Estimated by a model fitted to DFT

formula  functional  remark  work of separation [J/m²]
Y(0001) on top of SiO2(100) (rutile structure)  ML-r2SCAN+rVV10  this method failed a lab check: a work of adhesion's change between two substrates  1.79